crystal & space group & system & method & remark & result \\
\hline
KHfS2F & P21/m & V on Hf's site & ML-HSE06 & further charges may be stable & charge-state transition level (0/+) referenced to the VBM 0.37 eV \\
arsenene monolayer in contact with CuZn(110) & - & - & ML-r2SCAN+rVV10 with HSE06 band edges & this method failed a lab check & n-type Schottky barrier height 0.59 eV \\